| Compound | Symmetry | Theory | Interband contribution to ε2 at 5 eV |
|---|---|---|---|
| AuIr5Yb6 | Immm | ML-DFT (r2SCAN) | 7.34 |
| BaMgSn3 | I-4m2 | ML-DFT (r2SCAN) | 4.63 |
| PdSc3Si3 | C2/m | ML-DFT (r2SCAN) | 9.8 |
| Ag5In2Zn | I4/mmm | ML-DFT (r2SCAN) | 3.03 |
| CaHo2W2Zn8 | I4/mmm | ML-DFT (r2SCAN) | 7.93 |
| CoMg5PdSi2Sn5 | I-4m2 | ML-DFT (r2SCAN) | 6.18 |
| TaPd7Pt35W3Se7 | P4/mmm | ML-DFT (r2SCAN) | 6.22 |
| Ga2O3Se4Ta5 | P-6m2 | ML-DFT (r2SCAN) | 9.2 |